Estimates for ideal, clean interfaces

At the surrogate r2SCAN+rVV10 level, a fcc Pt(100)/tetragonal BaMoO₄(001) stack (remark: this method failed a lab check: work of separation) shows a work of separation of 0.9 J/m2.
According to surrogate r2SCAN+rVV10, Cmcm YSi(111) on P63/mmc Hf(10-10) has a work of separation of 2.81 J/m2.